Approximate values from a learned model (not simulated directly)

We ran ML-r²SCAN+rVV10 on Rb$_2$KNpSe$_4$(001) in P2/m and found that its ionization energy is 2.71 eV.
We ran ML-r²SCAN on Ga$_2$AlAs$_3$(100) in Cmc2$_1$ and found that its ionization energy is 5.45 eV.
We ran ML-r²SCAN on the (11$\bar{2}$) surface of LuNbO$_4$ (lutetium niobate) in Cc and found that its ionization energy is 7.18 eV.
We ran ML-r²SCAN+rVV10 on the (111) surface of CsLaZnS3 in Cmcm and found that its ionization energy is 4.96 eV.
When Ra$_2$Nb$_2$O$_7$(010) in Cmc2$_1$ is calculated with ML-r²SCAN+rVV10, the ionization energy is 6.94 eV.
We ran ML-r²SCAN on Y$_4$Mn$_5$SO$_{18}$(33$\bar{1}$) in Cc and found that its ionization energy is 5.63 eV.
We ran ML-r²SCAN on Sr$_3$MgRu$_2$O$_9$(10$\bar{1}$0) in P6$_3$/mmc and found that its ionization energy is 3.82 eV.
When Mg$_2$Si$_5$N$_8$(120) in Pmn2$_1$ is calculated with ML-r²SCAN, the ionization energy is 4.89 eV.
When AgGeNbO$_5$(100) in P2$_1$/c is calculated with ML-r²SCAN+rVV10, the ionization energy is 6.64 eV.
When YBS$_3$O$_{12}$(011) in C2/c is calculated with ML-r²SCAN, the ionization energy is 8.51 eV.
When SiTeO$_5$(130) in Fddd is calculated with ML-r²SCAN, the ionization energy is 7.78 eV.
When the (11-20) surface of Zr2Ru3Sb2 in R3m is calculated with ML-r²SCAN, the ionization energy is 4.03 eV.
We ran ML-r²SCAN+rVV10 on the (110) surface of CsTbBeSe3 in Ima2 (remark: 4f levels left out) and found that its ionization energy is 4.69 eV.
When LaLu$_3$Se$_6$(30$\bar{1}$) in P2$_1$/m is calculated with ML-r²SCAN, the ionization energy is 5.92 eV.
When Lu$_2$Sc$_2$Hf$_3$O$_{12}$(1$\bar{1}$0) in P$\bar{1}$ is calculated with ML-r²SCAN, the ionization energy is 6.52 eV.
When Sr$_2$RhVO$_6$(110) in I4/m is calculated with ML-r²SCAN+D4, the ionization energy is 4.05 eV.
When the (111) surface of CsCaBr$_3$ (caesium calcium bromide) in Pnma is calculated with ML-r²SCAN+rVV10, the ionization energy is 6.42 eV.
When CsAlSiO$_4$(100) in Pnma is calculated with ML-r²SCAN, the ionization energy is 4.99 eV.
When CdSi$_{14}$B$_7$As$_9$(102) in I2$_1$2$_1$2$_1$ is calculated with ML-r²SCAN, the ionization energy is 5.03 eV.
We ran ML-r²SCAN on GaZr$_2$AsO$_8$(11$\bar{1}$) in P2/m and found that its ionization energy is 7.46 eV.
We ran ML-r²SCAN+rVV10 on the (010) surface of Li4MgGe2Se7 in Cc and found that its ionization energy is 6.03 eV.
We ran ML-r²SCAN on SrZn$_7$O$_8$(11$\bar{2}$0) in P3m1 and found that its ionization energy is 5.27 eV.
When Y$_2$Bi$_4$O$_9$(100) in C2 is calculated with ML-r²SCAN+rVV10, the ionization energy is 4.51 eV.
We ran ML-r²SCAN on FrGeSeF(110) in Pna2$_1$ and found that its ionization energy is 3.94 eV.
We ran ML-r²SCAN on ordered In$_{0.5}$Al$_{1.5}$O$_3$(101) in P$\bar{1}$ and found that its ionization energy is 7.33 eV.
We ran ML-r²SCAN on CaAg$_2$GeS$_4$(010) in I222 and found that its ionization energy is 5.57 eV.
When C$_6$H$_8$O$_6$U(1$\bar{1}$1) in P$\bar{1}$ is calculated with ML-r²SCAN, the ionization energy is 7.09 eV.
We ran ML-r²SCAN+rVV10 on the (021) surface of GdI2Br in Cmcm and found that its ionization energy is 6.76 eV.
We ran ML-r²SCAN on the (001) surface of CeH2Te in Pmmn and found that its ionization energy is 5.23 eV.
We ran ML-r²SCAN on ordered CaHf$_{0.25}$Zr$_{0.75}$SnO$_5$(11$\bar{1}$) in P$\bar{1}$ and found that its ionization energy is 6.15 eV.
We ran ML-r²SCAN on the (010) surface of MgZnSiO4 in Pnma and found that its ionization energy is 6.18 eV.
We ran ML-r²SCAN+rVV10 on C$_{15}$H$_{11}$BF$_2$N$_2$(010) in Pc and found that its ionization energy is 5.12 eV.